Surrogate-model predictions

According to ML-r²SCAN+rVV10, ZrTe3(001) grown on rhombohedral CuAlO2(01-12) (remark: this method failed a lab check: work of separation) has a work of separation of 0.43 J/m².
According to ML-r²SCAN+rVV10, P42/mnm RuO2(100) on Pnma Sb2S3(101) (remark: this method failed a lab check: work of separation) has a work of separation of 0.72 J/m².
At the ML-r²SCAN+rVV10 level, Nb3B2(111) grown on MoC(10-10) shows a work of separation of 5.11 J/m².
At the ML-r²SCAN+rVV10 level, TiRu(111) grown on Zn(0001) shows a work of separation of 3.72 J/m².
According to ML-r²SCAN+rVV10, CdBr2(0001) [4H polytype] grown on SrMg2As2(0001) has a work of separation of 0.27 J/m².
According to ML-r²SCAN+rVV10, Sb(0001) on SrMoO4(001) (scheelite structure) (remark: this method failed a lab check: a work of adhesion's change between two substrates) has a work of separation of 0.27 J/m².
At the ML-r²SCAN+rVV10 level, Si(100) grown on KMgH3(100) shows a work of separation of 1.28 J/m².
According to ML-r²SCAN+rVV10, P6/mmm YCo5(10-10) on Pmn21 Cu2HgSiS4(010) (remark: this method failed a lab check: work of separation) has a work of separation of 1.74 J/m².
According to ML-r²SCAN+rVV10, cubic CdS(110) grown on Ca2Nb2O7(110) has a work of separation of 0.41 J/m².
At the ML-r²SCAN+rVV10 level, Tm2O2S(0001) grown on AgGaS2(110) shows a work of separation of 0.68 J/m².
According to ML-r²SCAN+rVV10, CuMnAs(001) grown on Ge2ON2(110) (remark: this method failed a lab check: work of separation) has a work of separation of 2.1 J/m².
At the ML-r²SCAN+rVV10 level, LaCu2(0001) grown on Ti(10-11) shows a work of separation of 3.63 J/m².
According to ML-r²SCAN+rVV10, TaC(100) grown on CuAl2(101) has a work of separation of 1.86 J/m².
At the ML-r²SCAN+rVV10 level, Nb3Se4(10-10) grown on Ni3Si(100) shows a work of separation of 2.16 J/m².
At the ML-r²SCAN+rVV10 level, Ir2Si(001) grown on NbP(103) shows a work of separation of 3.15 J/m².
At the ML-r²SCAN+rVV10 level, P6/mmm TaB2(10-12) on I4/mcm Cr5B3(112) shows a work of separation of 4.92 J/m².
According to ML-r²SCAN+rVV10, Ta2B(001) grown on TaN(11-20) (P-62m) has a work of separation of 4.94 J/m².
At the ML-r²SCAN+rVV10 level, P63/mmc V2AlC(0001) on P-3m1 Li2CeP2(0001) (remark: this method failed a lab check: work of separation) shows a work of separation of 2.44 J/m².
According to ML-r²SCAN+rVV10, Sn(100) grown on ScB2(11-20) has a work of separation of 2.24 J/m².
According to ML-r²SCAN+rVV10, MnPt(001) grown on Mn2Au(001) has a work of separation of 3.19 J/m².
According to ML-r²SCAN+rVV10, Ti5Te4(110) grown on PdSi(011) has a work of separation of 1.13 J/m².
According to ML-r²SCAN+rVV10, LaPt2(100) grown on GaAs(100) (remark: this method failed a lab check: work of separation) has a work of separation of 2.66 J/m².
According to ML-r²SCAN+rVV10, ThRh3(100) grown on LiCoO2(10-14) (remark: this method failed a lab check: work of separation) has a work of separation of 2.41 J/m².
At the ML-r²SCAN+rVV10 level, ScRh3(111) grown on SrMnO3(111) (remark: this method failed a lab check: work of separation) shows a work of separation of 2.8 J/m².
According to ML-r²SCAN+rVV10, HoTl(100) grown on CoSn2(110) has a work of separation of 2.82 J/m².
At the ML-r²SCAN+rVV10 level, P-4m2 CdZnTe2(100) [zincblende (110)] on I-42m Cu2CdGeTe4(103) shows a work of separation of 0.43 J/m².
According to ML-r²SCAN+rVV10, BaCeO3(001) grown on PbSe(100) has a work of separation of 0.7 J/m².
According to ML-r²SCAN+rVV10, In(110) grown on RbTmO2(10-11) (remark: this method failed a lab check: work of separation) has a work of separation of 0.43 J/m².
According to ML-r²SCAN+rVV10, FeAl3Si2(001) grown on TaN(10-10) (P-6m2) has a work of separation of 2.87 J/m².
According to ML-r²SCAN+rVV10, Hf5Si3(10-10) grown on Zn3P2(100) (remark: this method failed a lab check: work of separation) has a work of separation of 2.85 J/m².
According to ML-r²SCAN+rVV10, PtSi(100) grown on CoPt(100) has a work of separation of 3.76 J/m².
At the ML-r²SCAN+rVV10 level, P4/nmm ZrS(001) on Pnnm OsP2(010) (remark: this method failed a lab check: work of separation) shows a work of separation of 1.29 J/m².